Estimates for ideal, clean interfaces

Formula & Theory & Work of separation [J/m²] \\
\hline
Immm K2PtS2(001) on P63/mmc CaIn2P2(0001) & estimated r2SCAN+rVV10 & 0.5 \\
WC-type MoP(10$\bar{1}$1) on TaN(10$\bar{1}$0) (P$\bar{6}$2m) & estimated r2SCAN+rVV10 & 3.8 \\
F-43m YNiBi(110) on Fm-3m LiBr(100) & estimated r2SCAN+rVV10 & 0.5 \\
hexagonal Ru(10$\bar{1}$0) on orthorhombic YGe(111) & estimated r2SCAN+rVV10 & 3.6 \\